Tb$_{2}$Cu(SeO$_{4}$)$_{2}$(OH)$_{4}$ in P2$_{1}$/c was studied in ML-r2SCAN shifted to the HSE06 gap, where its static refractive index n(0) equals 1.71. CrMnPt$_{2}$ in P4/mmm was studied in ML-DFT (r2SCAN), where its ρλ product along the best axis equals 13.6 ×10⁻¹⁶ Ω m². Lu$_{3}$Ni$_{6}$Sn$_{2}$ in Im$\bar{3}$m was studied in ML-DFT (r2SCAN), where its C12 equals 87 GPa. a cubic barium oxide (100)/tetragonal cadmium silicon arsenide (101) heterostructure was studied in ML-r2SCAN+rVV10 with HSE06 band edges, where its conduction-band edge of BaO above that of CdSiAs$_{2}$ equals 0.79 eV. Within ML-DFT (r2SCAN), Na$_{2}$CaSn$_{5}$I$_{6}$Cl$_{10}$ in P$\bar{1}$ is found to have a net spin moment of 0.000 Bohr magnetons per atom. SrPdAlSi$_{2}$ in I$\bar{4}$m2 was studied in ML-DFT (r2SCAN), where its imaginary part of the interband dielectric function at 1.5 eV equals 14.4. La2ScSb3 in Immm was studied in ML-r2SCAN+rVV10, where its average interband ε₂ between 800 and 2500 nm equals 11.6. Oxygen-site fluorine (F$_{\mathrm{O}}$) in O$_{2}$C in Fm$\bar{3}$m was studied in ML-r2SCAN with HSE06 band edges (remark: further charges may be stable), where its (0/-1) defect level below the bottom of the conduction band equals 2.64 eV. Ge$_{2}$ScSb in R3m was studied in ML-DFT (r2SCAN), where its density of states at the Fermi level equals 0.211 per eV per atom. BiOsGe in Ima2 was studied in ML-DFT (r2SCAN), where its largest principal plasma frequency equals 3.09 eV. Mercury-site lithium (Li$_{\mathrm{Hg}}$) in Mn$_{2}$HgSiTe$_{3}$Se in Cm (at the allowed chemical potentials that minimize its formation energy) was studied in ML-r2SCAN+rVV10 with HSE06 band edges (remark: further charges may be stable), where its formation energy at the VBM for charge state +1 equals 0.86 eV. Within ML-r2SCAN+rVV10 with HSE06 band edges, cadmium-site lithium (Li$_{\mathrm{Cd}}$) in MgCd$_{3}$Te$_{4}$ in I$\bar{4}$2m (at the allowed chemical potentials that minimize its formation energy) (remark: further charges may be stable) is found to have a formation energy at the VBM for charge state 0 of 1.12 eV. CaVCrCdO6 in C2/c was studied in ML-r2SCAN+U, where its separation between the lowest conduction band and the next one of the same spin equals 0.03 eV. Within ML-r2SCAN+U, Ga$_{2}$SnF$_{8}$ in C2/m is found to have an energy spacing of the two uppermost valence bands of 1.846 eV. amorphous Co54B23Zr18Hf5 was studied in ML-DFT (r2SCAN) (remark: a learned potential made the glass), where its average coordination number equals 11.7. Rh$_{2}$PdSi$_{3}$ in P2$_{1}$/c was studied in ML-DFT (r2SCAN), where its solar absorptance α$_{s}$ (opaque) equals 50.9 %. Sc4CoCu3 in P4/mmm was studied in ML-DFT (r2SCAN), where its lowest bulk plasmon energy equals 13.1 eV. Bi2Mo3O12 in P21/c was studied in ML-hybrid DFT (HSE06), where its birefringence δ equals 0.116. NIrAs in P$\bar{6}$2m was studied in ML-DFT (r2SCAN), where its dip position in the reflection spectrum equals 604 nm. Within ML-DFT (r2SCAN), LaRe$_{2}$Ge$_{2}$ in I4/mmm is found to have a phonon contribution to the Helmholtz free energy (T = 100 K) of 24.0 meV per atom. Within ML-DFT (r2SCAN), Ag$_{4}$InAl$_{2}$ in Cmmm is found to have a σ$_{abs}$/V for a small spherical nanoparticle in water at λ = 400–700 nm of 12.4 μm²/μm³. Within ML-r2SCAN+rVV10, palladium (001) on top of Sr-terminated cubic perovskite-type SrVO$_{3}$ (001) is found to have a metal–substrate distance of 2.73 Å. C12H11Br2CuN3 in P21 was studied in ML-r2SCAN + SOC, where its magnitude of the valence-band spin splitting equals 3.79 meV. MnHf2O6 in P42/mnm was studied in ML-r2SCAN+U, where its volume per atom equals 11.3 Å³/atom.